Note: every value here is a machine-learned estimate of the named method's result; none was calculated or measured. Some random noise has been added.

The ML-DFT (r2SCAN) number for the best-site segregation energy of the platinum monogermanide/silicon(001) interface with the Zr_i defect (remark: an idealized interface) is -2.33 eV.
ML-DFT (r2SCAN) predicts the solute segregation energy (energy with the dopant at its preferred interface site less that with it in the semiconductor) for substitutional Sb at the boundary between SiGe(001) and a film of scandium (remark: an idealized interface) to be about -0.54 eV.
Modelling a single Na interstitial in the interfacial region of IrGa (relaxed from COD 1523837)/SiGe(110) (remark: an idealized interface) with ML-DFT (r2SCAN), one finds that the segregation energy (energy change on moving the dopant from inside the semiconductor to its most stable interface site) is -1.2 eV.
Within ML-DFT (r2SCAN), the relaxed work of separation for niobium monoboride (111) coated with niobium(110), with 2.4e14 Zr atoms per square centimetre at the boundary (remark: not checked against measurements) comes to 3.3 J/m^2.
For a system consisting of a single In atom replacing Si sitting between the yttrium oxide film and the SiGe(001) surface (remark: an idealized interface; a learned potential made the glass), the ML-DFT (r2SCAN) solute segregation energy (energy with the dopant at its preferred interface site less that with it in the semiconductor) is -0.91 eV.
The ML-DFT (r2SCAN) result for the relaxed work of adhesion of the indium(101)/molybdenum diboride (101̄4) stack with 3.2 atoms/nm² of F between the layers (remark: not checked against measurements) is 0.8 J/m^2.
Within ML-hybrid DFT (HSE06), the Eb (neutral pair from neutral constituents, energy cost of separating the pair) for the P–Sc complex (P_Ge–Scᵢ) in zinc-blende SiGe (F-43m, #216, an ordered alloy) comes to 0.5 eV.
Entry for Mn on Ge's site next to O on Ge's site in diamond-cubic Ge (Fd-3m): ML-hybrid DFT (HSE06) association energy for neutral pair from neutral constituents (> 0 is attractive) = about 1.8 eV.
For palladium silicide (101̄1) coated with lead(001), with 11.7 O atoms per square nanometre at the boundary (remark: not checked against measurements), we find the ML-DFT (r2SCAN) relaxed work of separation (impurity left on the energetically preferred surface) to be 1.9 J/m^2.
The entry for La_Al–Sb_Al in aluminum arsenide (AlAs) records the ML-hybrid DFT (HSE06) Eb (energy released on pairing) for neutral pair from neutral constituents as -0.07 eV.
The ML-hybrid DFT (HSE06) functional places the pair binding energy for neutral pair from neutral constituents (isolated defects minus complex) for Cd on Si's site next to Sc on Si's site in diamond cubic Si (Fd-3m) at 1.42 eV.
ML-DFT (r2SCAN) puts the dopant segregation energy (positive if the dopant prefers the semiconductor interior to every interface site) for an interface between silica and silicon(001) containing interstitial Zr (remark: an idealized interface; a learned potential made the glass) at 0.1 eV.
Our ML-DFT (r2SCAN) estimate of the segregation energy (energy change on moving the dopant from inside the semiconductor to its most stable interface site) for interstitial C at the silicon(110) face beneath a layer of tungsten (bcc) (remark: an idealized interface) is -2.33 eV.
If you need the binding energy (positive if they attract) (between neutral defects) for the complex formed by Sn replacing Ge and Ta replacing Ge (Sn_Ge–Ta_Ge) in zincblende Si0.5Ge0.5 (F-43m, ordered alloy structure), ML-hybrid DFT (HSE06) gives 0.9 eV.
At the ML-r2SCAN+rVV10 level, the film-substrate work of separation (including relaxation, with the impurity remaining on the surface where it is more stable) for an interface holding 9.6 F atoms per square nanometre between gold(111) and sodium fluoride (001) (remark: this method failed a lab check: a work of adhesion's change between two substrates) is 0.75 J/m^2.
ML-hybrid DFT (HSE06) puts the pair binding energy for neutral pair from neutral constituents (positive if bound) for a substitutional Sb impurity complexed with a substitutional Si impurity (Sb$_{\mathrm{Ge}}$–Si$_{\mathrm{Ge}}$) in diamond-cubic germanium (Fd$\bar{3}$m) at about 0.11 eV.
